Surrogate-model predictions

Calculations on a cubic Rh(111)/orthorhombic CaSO₄(010) junction with ML-r²SCAN+rVV10 (remark: this method failed a lab check: work of separation) yield a work of separation of 0.45 J/m². With ML-r²SCAN+rVV10, we obtain for a hexagonal Dy(101̄1)/tetragonal TiAl₃(112) junction a work of separation of 2.53 J/m².